Properties predicted by machine learning for known or invented materials.

- monoclinic Al4Ba6O15Sc2(201) (C2): ML-r²SCAN position of filled surface states above the valence band edge 0.66 eV
- monoclinic C3Cs2N3NaO3 (P21): ML-r²SCAN modulus of elasticity 22.7 GPa